Estimates, from a fitted model

For each compound: ML-estimated band-gap energy [eV]; ML-estimated volume modulus [GPa]; ML-estimated room-temperature thermal conductivity [W/(m K)]
ZnGaInS4 | 3.2, 47.3, 3.24
K2LiGaP2 (space group Cmce) | 1.9, 32.1, 2.27
Ca4ZrN4 | 2.1, 95, 3.70
CsNaBr3 | 3.1, 12.6, 0.461
K1.92Cs0.08TiS3 | 1.9, 26.7, 1.24
Li5Sm3Al2Te6Se4 | 1.7, 38.1, 0.93
Al0.85Ni0.15TaO4 | 4.4, 219, 3.27
Sm(AgSe)3 | 1.1, 55, 0.462
B6Te2H3S | 2.6, 24.6, 5.3
Yb0.92Y0.08O2H | 4.4, 107, 3.56
Rb1.6K2.4PbO4 | 2.3, 32.9, 1.13
Zr1.86Li0.9Ag0.1Se4 | 1.0, 57, 1.74
NaSrSn2As2P | 0.79, 38.1, 1.08
Ti2B2S9I | 1.6, 20.5, 2.29
KCa2Br5 | 6.0, 16.1, 1.07
Sr3Ti5Zn4O17 | 3.3, 154, 1.95